Estimates, from a fitted model

Regarding Mn2TbSiC, its ML-estimated Debye temperature is 400 K.

Regarding Fe2GeSi2Tb2, its ML-estimated Debye temperature is 401 K.

Caption: Ni4Sb9.4Sn2.6 unit cell. ML-estimated Debye temperature: 310 kelvins.

At 300 K, Na3AsSeO7 has an ML-estimated characteristic Debye temperature of 414 K.

TiPt2 has an ML-estimated θ_D of 312 K.

NdCo4Sb12 is described by an ML-estimated Debye temperature Θ_D of 279 K.

Ca2O6P5 exhibits an ML-estimated Debye temperature of 527 K.

Under ambient conditions, MoTiPr has an ML-estimated Debye characteristic temperature of 199 K.

The room-temperature ML-estimated Debye θ of HoSbPt comes to 257 kelvin.